Properties predicted by machine learning for real and hypothetical materials (not first-principles results).

With ML-r2SCAN meta-GGA, we obtain for Ba3Pd7N2 (Cm) a net spin moment of 0.000 μB per atom.